crystal  space group  functional  predicted VBM–CBM gap [eV]
K₂CeCuCl₈  P-1, #2  ML-hybrid DFT (HSE06)  2.51
RbAgS  P4/nmm, #129  ML-hybrid DFT (HSE06)  1.78
Rb₈Sr₃AmBr₂₄  P2₁2₁2₁, #19  ML-hybrid DFT (HSE06)  0.94
cobalt zirconium hexafluoride (CoZrF₆)  R-3m, #166  ML-hybrid DFT (HSE06)  5.05
K₃Bi₃Ti₄V₂O₁₈  P2, #3  ML-hybrid DFT (HSE06)  3.12
BaLa₂GeTe₂  P-3m1, #164  ML-hybrid DFT (HSE06)  0.08
Cs₂Bi₂ZnS₅  Pnma, #62  ML-DD-RSH-CAM with spin-orbit coupling  2.39
LaMg3(BO3)4  R32  ML-hybrid DFT (HSE06)  0.00
BaMnCoN₂  C2/m, #12  ML-hybrid DFT (HSE06)  0.61
Cs₂Mg₂₅O₂₆  P-4m2, #115  ML-hybrid DFT (HSE06)  4.37
Cu4HfSe4  P-43m  ML-DD-r2SCANH with spin-orbit coupling  2.31
MgTiF6  Fm-3m  ML-hybrid DFT (HSE06)  6.96